Rough figures, taken from calculations and perturbed at random

Compound  Symmetry  Case  Theory  Remark  Result
GeO2  P42/mnm  Y hopping via vacancies, rutile, on Ge's site, paired with a vacancy of Ge, charge -5  approximate HSE06  The guest and the vacancy have formal charges of one sign, so they may repel, and be kept together only by the definition  migration enthalpy (within the (1 1 0) plane) 2.2 eV
hexagonal La2O3  -  interstitial Pt atoms carrying total charge 0  approximate r2SCAN  -  migration barrier (within the (0 0 1) plane) 1.2 eV
Rh  Fm-3m  Au migration by the vacancy mechanism, fcc, on Rh's site, paired with a vacancy of Rh  approximate r2SCAN  -  rate-limiting migration barrier (in all three dimensions) 2.4 eV
ZnTe  F-43m  O migration by the interstitial mechanism, zinc-blende, charge -2  approximate r2SCAN  -  long-range migration barrier (in all three dimensions) 1.64 eV
Si2N2O  Cmc21  interstitial Ge atom with charge 0, orthorhombic  approximate HSE06  -  rate-limiting migration barrier (along [0 0 1]) 0.5 eV
HfO2  -  Zr_i(+2), polar orthorhombic, unpaired electrons: 2  approximate r2SCAN  The search reached its limit of time before it had tried every likely hop, so a lower path is likelier than usual; r2SCAN's barrier changed by +0.51 eV from the smaller supercell to the larger, so it may not be converged in the cell's size; If the spin changes on the way, to 0 unpaired electrons, the barrier in r2SCAN could be as low as 2.00 eV; If the spin changes on the way, to 0 unpaired electrons, the barrier in HSE06 could be as low as 2.05 eV  migration barrier (within the (0 1 0) plane) 2.56 eV
SiC  F-43m  Sn_int in charge state +2, 3C  approximate r2SCAN  The final single points moved r2SCAN's barrier by +0.29 eV, so it depends on the k-points, or on which electronic state a run finds; In r2SCAN another form that isn't compact lies up to 0.3 eV below the one that the barrier counts from; At the lowest form or the saddle a carrier is only weakly bound, and spreads over much of the supercell; At the highest saddle the closed shell isn't the lowest electronic state  migration enthalpy (in all three dimensions) 3.92 eV
TiO2  P42/mnm  diffusing B interstitials [+3], rutile  approximate HSE06  -  rate-limiting migration barrier (along [0 0 1]) 0.46 eV
C  Fd-3m  0 state of Cr(i), diamond-cubic  approximate HSE06  At the highest saddle the closed shell isn't the lowest electronic state  activation energy for migration (in all three dimensions) 2.65 eV
GaP  -  Sn_Ga–V_Ga pair in the -2 charge state, zinc-blende  approximate r2SCAN  -  energy barrier for diffusion (excluding formation) (in all three dimensions) 2.49 eV
bixbyite Y2O3  -  Sn atom at an interstitial site with charge +4  approximate r2SCAN  -  migration barrier (in all three dimensions) 1.64 eV
β-Ga2O3  -  Ge_Ga with a neighbouring V_Ga in the -2 charge state  approximate r2SCAN  -  rate-limiting migration barrier (along [0 1 0]) 3.08 eV
GaSb  F-43m  palladium migration by the interstitial mechanism, zinc-blende, charge 0  approximate r2SCAN  -  rate-limiting migration barrier (in all three dimensions) 0.05 eV
LaAlO3  R-3c  Ar interstitial [0], rhombohedral  approximate r2SCAN  -  hopping barrier for long-range diffusion (in all three dimensions) 1.18 eV
AlAs  -  In_Al bound to a nearest-neighbour Al vacancy with charge -3, zinc-blende  approximate HSE06  -  energy barrier for diffusion (excluding formation) (in all three dimensions) 2.3 eV
CaF2  Fm-3m  migration of interstitial Hf, fluorite-type, charge +2, unpaired electrons: 2  approximate r2SCAN  -  kinetic barrier to long-range diffusion (in all three dimensions) 2.89 eV
ZnSe  F-43m  +3 state of Cl_Se with a neighbouring V_Se, zinc-blende  approximate r2SCAN  The guest and the vacancy have formal charges of one sign, so they may repel, and be kept together only by the definition  migration barrier (in all three dimensions) 1.31 eV
zinc-blende GaAs  -  N on the As site paired with a As vacancy carrying total charge -1  approximate r2SCAN  The lowest form's or the saddle's largest moves, in the smaller cell and then in HSE06, add up to over 0.8 Å, so HSE06's value is less sure  migration barrier (in all three dimensions) 1.85 eV